# Output of a DFT surrogate for possibly hypothetical materials

Within ML-r2SCAN, the (110) surface of Hf2AlGa5Ni7Ru (space group P4/mmm) is found to have an electron work function of 4.52 eV.
Within ML-r²SCAN+U, La2TeO6 (space group Fdd2) is found to have a ΔHf of -2.78 eV atom⁻¹.
the interface of SrSnO3 with LaScO3 grown on PrScO3(001) was studied in an ML model of a dielectric-dependent hybrid with spin–orbit coupling (remark: this method failed a lab check), where its band offset CBM(LaScO3) − CBM(SrSnO3) equals 2.52 eV.
The (110) facet of DyMoRh4 (space group Pbam) was studied in ML-r2SCAN, where its electron work function equals 4.02 eV.
Within ML-r2SCAN, TcPb on top of amorphous ZrO2 (remark: a learned potential made the glass) is found to have an unrelaxed work of adhesion of 0.24 J m-2.
BaBeHg2F8 (space group R3m) was studied in ML-HSE06, where its predicted band-gap energy equals 4.00 eV.
Within ML-r²SCAN+rVV10, Zn2Ta2O7 (space group Fd-3m) is found to have a modulus of rigidity of 92 GPa.
Within ML-r²SCAN+rVV10, Fm-3m BaF2(110) on Fm-3m LiBr(110) (remark: this method failed a lab check) is found to have an interfacial work of separation of 0.59 J m-2.